Estimates, from a fitted model

Using LaNi<sub>2</sub>O<sub>5</sub>? Its ML-estimated static dielectric constant is 23.0.
Ba<sub>0.89</sub>Cd<sub>0.11</sub>Cl<sub>2</sub> (RT): ML-estimated dielectric constant = 8